Estimates, from a fitted model

Columns: ML-estimated indentation hardness [GPa]; ML-estimated shear modulus G [GPa]; ML-estimated enthalpy of formation [eV/atom]; ML-estimated highest optical mode frequency [cm-1]
Nb0.42Co2.58: 4.84 85 -0.10 300
Ag11 Cu1 La1: 2.68 27.4 -0.07 180
Sc2 Se1 (Pnma): 3.76 43.6 -1.3 270
Fm-3m Ti0.33V0.67C: 34.8 205 -0.69 710
C2/m ZrSb2O7: 9.3 87 -2.2 870
Fm-3m Pt0.84Au0.16: 1.24 63 0.03 190
AlPtSi: 7.5 51 -0.71 360
B1 Cu2 Ni5 Rh1: 5.9 80 -0.15 520
S1 Sc1 Zr2: 5.1 53 -1.1 340
Bi2.92Na0.001Pb0.019Te1.01Se1.73S0.32: 0.94 18.4 -0.27 190
Cu1 Hg1 O3 Y1: 4.22 29.2 -1.9 690
Mn2 Ni1 Si2: 8.7 78 -0.38 470
B2Co3.5Mn1.5Si: 11.1 111 -0.39 640
Al5 Cu1 Fe1 Ge1 Mn1 Rh1: 7.0 74 -0.42 410
Rh0.864Al0.096Mn0.02Bi1.02Ag0.03Se0.94O0.02: 3.61 34.3 -0.41 310
Mg5Cu4Si6Ge12S5: 4.35 36.9 -0.32 410